# Surrogate-model predictions (not first-principles results)

Task: estimate the ML-r2SCAN with HSE06 band edges result for S-site N (NS) in Ga<sub>4</sub>SnS<sub>7</sub> (Pc, No. 7) (remark: further charges may be stable).
Answer: transition level above valence band (0/-1) 0.68 eV

Q: What does ML-hybrid DFT (HSE06) give for Y-site Mg (MgY) in Y<sub>3</sub>O<sub>4</sub>Br (Cmcm, No. 63) (remark: further charges may be stable)?
A: The transition level above valence band (0/-1) is 0.93 eV.

Q: What does ML-r2SCAN with HSE06 band edges give for Mg-site Co (CoMg) in Cu<sub>2</sub>MgSiSeS<sub>3</sub> (Cm, No. 8) (remark: further charges may be stable)?
A: The transition level above valence band (0/-1) is 1.85 eV.

Q: What does ML-r2SCAN with HSE06 band edges give for O-site C (CO) in α-BaHf(PO<sub>4</sub>)<sub>2</sub> (remark: further charges may be stable)?
A: The transition level above valence band (0/-1) is 3.62 eV.